Estimated by a model fitted to DFT

Calculations on a missing Hf atom beside I in place of one O atom in ferroelectric orthorhombic HfO2 with ML-estimated HSE06 (remark: shallow levels aren't counted) yield a transition level above valence band (-1/-3) of 2.53 eV.
Calculations on the nearest-neighbour pair of substitutional Te on the Si site and the S-on-C substitution in 4H-SiC (P63mc) with ML-estimated HSE06 (remark: shallow levels aren't counted) yield a ε(+1/0) above the valence band maximum of 2.67 eV.